# Neural-network predictions for materials that may not exist (not calculations)

When an Al0.625Ga0.375As0.8125Sb0.1875/Ga0.5In0.5P heterostructure, coherently strained to (001)-oriented GaAs is calculated with ML-HSE06+SOC (remark: this method failed a lab check), the hole barrier from the first layer into the second is 0.49 eV. We ran ML-r2SCAN on CoMg3Mn3N4P2 [R-3m] (remark: without LO-TO splitting) and found that its highest zone-center phonon is 675 cm-1. When amorphous Ge64Pb36 oxide is calculated with ML-r²SCAN+rVV10 (remark: a learned potential made the glass), the formation energy is -1.65 eV/atom. When O16PbZr7 (110) [P1] (from the bulk band edges) is calculated with ML-r2SCAN, the ionization potential is 6.41 eV. When Sn-ended orthorhombic perovskite-structured CaSnO3(010) with a Ce(111) overlayer is calculated with ML-r²SCAN+rVV10 (remark: this method failed a lab check), the work of separation is 3.84 J/m². When a neutral O vacancy in K2NaV5O14·5H2O [P-1] (O-rich) is calculated with ML-r2SCAN, the formation energy is 1.51 eV. When Ta2Ni9Ga [P4/mmm] is calculated with ML-optB86b-vdW, the predicted band gap is 0.00 eV. When FeIr3 (0001) [P63/mmc] is calculated with ML-PBEsol, the work function is 5.44 eV. We ran ML-r2SCAN on a Ba3Ag electrode on a-Al2O3, interfacial oxygen 4.5 nm⁻² (remark: a learned potential made the glass) and found that its unrelaxed work of separation is 2.35 J/m². We ran ML-r²SCAN+rVV10 with HSE06 band edges on fluorite-structured CdF2(111) with a Cr(110) overlayer and found that its electron barrier is 0.17 eV. When C14H14BrN [P-1] is calculated with ML-r²SCAN+rVV10, the predicted band gap is 3.32 eV. We ran ML-r²SCAN+rVV10 on a film of Ag(111) on NaCl(100) (remark: this method failed a lab check) and found that its work of separation is 0.39 J/m². When the amorphous SiO2/HfO2 interface with 3.6×10¹⁴ zirconium atoms per cm² added as an oxide layer is calculated with ML-r2SCAN (remark: a learned potential made the glass; this method failed a lab check; the HfO2 is largely crystalline), the threshold shift is -0.091 V. When Ag2Ga7Sr3 [R-3m] is calculated with ML-r2SCAN, the shear modulus is 31.0 GPa. When amorphous Sn77Zr14Ge9 oxide is calculated with ML-r²SCAN with HSE06's shift (remark: a learned potential made the glass; this method failed a lab check), the predicted Tauc gap is 2.77 eV. We ran ML-r²SCAN+rVV10 on Mo and W on each other's sites in W3MoSe8 [P-6m2] (charge: 0) and found that its energy to exchange two nearby atoms is -0.04 eV. When C3H11ClNOP [P-1] is calculated with ML-r²SCAN+rVV10, the shear modulus is 5.4 GPa. We ran ML-GW (G0W0 from r²SCAN) on AcO4P [Imm2] and found that its predicted band gap is 8.24 eV. We ran ML-r²SCAN with HSE06's shift on amorphous In44.8O31.5N23.8 (remark: a learned potential made the glass; this method failed a lab check) and found that its predicted Tauc gap is 1.51 eV. When ScGaO2 [P21/m] is calculated with ML-r2SCAN, the shear modulus is 46.7 GPa. When Ag7Cd4NaSe8Si4Te8 (121) [P1] is calculated with ML-r²SCAN+rVV10, the ionization potential is 5.40 eV. We ran ML-r2SCAN on TiFe2Ga on AlGaAs2(001) and found that its interface energy is 0.86 J/m². When the RuGa3/Si(111) metal-semiconductor junction is calculated with ML-r2SCAN, the interface energy is 0.79 J/m². When a largely disordered PbPt electrode on a-ZrO2 is calculated with ML-r2SCAN (remark: a learned potential made the glass; this method failed a lab check), the effective work function is 4.30 eV. When an In0.25Ga0.75As0.25Sb0.75/GaSb heterostructure, coherently strained to (001)-oriented AlAs0.3125Sb0.6875 is calculated with ML-HSE06+SOC (remark: this method failed a lab check), the hole barrier from the first layer into the second is -0.10 eV. When lithium metavanadate [I-4m2] is calculated with ML-r2SCAN, the electron effective mass is 2.16 m_e. When Hf2O40Si6Sn9Ti3 [P1] (temperature: 300) is calculated with ML-r2SCAN, the mean lattice thermal conductivity with one isotope of each element at 300 K by the Boltzmann equation in r2SCAN is 8.0 W/(m K). When As2HfNi4O28Re4Te [P312] is calculated with ML-r²SCAN+U+rVV10, the shear modulus is 32.1 GPa. We ran ML-r²SCAN+rVV10 on Cs3Se4V [I-43m] (remark: without LO-TO splitting) and found that its highest zone-center phonon is 358 cm-1. We ran ML-r2SCAN on amorphous Si51Al39Ti10 oxynitride with 33% N (remark: a learned potential made the glass) and found that its predicted gap with tail states is 2.13 eV. When the Ru(V) alloy at 700 K is calculated with ML-r2SCAN, the free energy of segregation to grain boundaries is -0.18 eV. When I4Na2Pb (010) [Cmmm] is calculated with ML-r²SCAN+rVV10, the ionization potential is 6.26 eV.